Surrogate-model predictions

Calculations on a film of orthorhombic V₃B₄ (001) on hexagonal MgB₂ (0001) with ML-r²SCAN+rVV10 yield an interface separation energy of 5.57 J/m2. Calculations on Fm-3m Rb2Se(110) on F-43m ZnS(110) with ML-r²SCAN+rVV10 yield an interface separation energy of 0.6 J/m2. Calculations on P2/c MgWO4(110) on P42/mnm CoF2(110) with ML-r²SCAN+rVV10 yield an interface separation energy of 0.99 J/m2. Calculations on a film of cubic MgPd (111) on hexagonal WC (101̄1) with ML-r²SCAN+rVV10 yield an interface separation energy of 3.33 J/m2. With ML-r²SCAN+rVV10, we obtain for a film of rhombohedral AlF₃ (101̄1) on trigonal MgO₂H₂ (0001) an interface separation energy of 0.33 J/m2. Calculations on a film of cubic SrPd₂ (111) on trigonal Li₂ZrF₆ (101̄1) with ML-r²SCAN+rVV10 (remark: this method failed a lab check: work of separation) yield an interface separation energy of 0.5 J/m2. With ML-r²SCAN+rVV10, we obtain for Pnma Ni3B(001) on P63/mmc PtSb(10-10) an interface separation energy of 2.53 J/m2. With ML-r²SCAN+rVV10, we obtain for P63/mmc Sc2O2S(0001) on P63mc BeO(0001)A an interface separation energy of 1.07 J/m2. With ML-r²SCAN+rVV10, we obtain for a film of tetragonal NbPd₃ (001) on hexagonal ZrB₂ (0001) an interface separation energy of 5.42 J/m2. Calculations on a film of monoclinic Pt₃Si (110) on layered antiperovskite Na₄OI₂ (001) with ML-r²SCAN+rVV10 (remark: this method failed a lab check: work of separation) yield an interface separation energy of 0.6 J/m2. With ML-r²SCAN+rVV10, we obtain for a film of cubic VN (100) on cubic LaCd (110) an interface separation energy of 1.76 J/m2. Calculations on TiN(001) on Zr-ended Zr2SnC(0001) (211 MAX structure) with ML-r²SCAN+rVV10 (remark: this method has passed no lab check, and failed one on pairs that react) yield a work of interfacial separation per unit area of 3.08 J/m2. Calculations on a film of antifluorite Rh₂P (100) on sulvanite-type Cu₃VSe₄ (110) with ML-r²SCAN+rVV10 (remark: this method failed a lab check: work of separation) yield an interface separation energy of 1.72 J/m2. With ML-r²SCAN+rVV10, we obtain for Al3Sc(111) on RuB2(210) (ruthenium diboride structure) (remark: this method has passed no lab check, and failed one on pairs that react) a work of interfacial separation per unit area of 3.07 J/m2. With ML-r²SCAN+rVV10, we obtain for a film of hexagonal Co (0001) on hexagonal ScTe (101̄1) an interface separation energy of 2.74 J/m2. Calculations on a Rh (111) coating on YSi (111) (CrB type) with ML-r²SCAN+rVV10 (remark: this method has passed no lab check, and failed one on pairs that react) yield a work of interfacial separation per unit area of 3.92 J/m2. Calculations on a film of CsCl-type TbZn (110) on tetragonal AgAlS₂ (101) with ML-r²SCAN+rVV10 (remark: this method failed a lab check: work of separation) yield an interface separation energy of 1.91 J/m2. With ML-r²SCAN+rVV10, we obtain for a film of tetragonal YSi₂ (101) on α-Ga (001) an interface separation energy of 1.59 J/m2. Calculations on I4/mcm Hf2Si(211) on I4/mmm Pt2Si(101) with ML-r²SCAN+rVV10 yield an interface separation energy of 3.53 J/m2. Calculations on P63/mmc Ti3SiC2(0001) on C2/m In2Si2O7(110) with ML-r²SCAN+rVV10 (remark: this method failed a lab check: work of separation) yield an interface separation energy of 3.66 J/m2. Calculations on Fd-3m LiGa(110) on Fd-3m LuIr2(110) with ML-r²SCAN+rVV10 yield an interface separation energy of 3.19 J/m2. Calculations on a film of hexagonal TiSe (101̄0) on trigonal Ti₆O (101̄0) with ML-r²SCAN+rVV10 yield an interface separation energy of 2.69 J/m2. With ML-r²SCAN+rVV10, we obtain for a film of tetragonal TmOI (001) on tetragonal Ba₂CaWO₆ (001) an interface separation energy of 0.36 J/m2. Calculations on Pm-3m NdHg(110) on R-3m GeSb2Te4(0001) with ML-r²SCAN+rVV10 (remark: this method failed a lab check: work of separation) yield an interface separation energy of 1.22 J/m2. Calculations on a film of hexagonal NiAs (101̄1) on rhombohedral RbYS₂ (112̄0) with ML-r²SCAN+rVV10 (remark: this method failed a lab check: work of separation) yield an interface separation energy of 1.07 J/m2. Calculations on a film of hexagonal ScB₂ (112̄0) on orthorhombic BaI₂ (001) with ML-r²SCAN+rVV10 (remark: this method failed a lab check: work of separation) yield an interface separation energy of 0.67 J/m2. With ML-r²SCAN+rVV10, we obtain for Cu3Au(111) on SiO2(100) (rutile structure) (remark: this method failed a lab check: a work of adhesion's change between two substrates) a work of interfacial separation per unit area of 0.34 J/m2. Calculations on a film of hexagonal MoC (101̄0) on layered LiNbO₂ (0001) with ML-r²SCAN+rVV10 (remark: this method failed a lab check: work of separation) yield an interface separation energy of 1.32 J/m2. With ML-r²SCAN+rVV10, we obtain for a film of hexagonal Ru (0001) on cubic LaSe (100) an interface separation energy of 2.26 J/m2. With ML-r²SCAN+rVV10, we obtain for I4/mmm In(110) on P21/m TiS3(001) (remark: this method failed a lab check: work of separation) an interface separation energy of 0.44 J/m2. With ML-r²SCAN+rVV10, we obtain for a film of cubic LaPd₃ (110) on hexagonal LaGa₂ (0001) an interface separation energy of 2.77 J/m2. Calculations on a film of antiperovskite Ti₃AlN (110) on cubic CaS (100) with ML-r²SCAN+rVV10 (remark: this method failed a lab check: work of separation) yield an interface separation energy of 1.8 J/m2.